compound, theory, remark, result
LaSi on amorphous Al2O3, ML-DFT-r2SCAN, a learned potential made the glass; this method failed a lab check, effective metal work function 3.4 eV
amorphous Sm2O3 on Ge, ML-r2SCAN with hybrid band edges, a learned potential made the glass; this method failed a lab check; 4f levels left out, electron barrier height 2.3 eV